Values estimated by a neural network for materials that may not exist (not calculations).

[ML-hybrid DFT (HSE06)] Ge4 H20 Mn1 N4 Te2 (space group C2/c): estimated band gap = 2.66 eV
[ML-hybrid DFT (HSE06)] La3 O6 Y1 (space group Pm): estimated band gap = 4.94 eV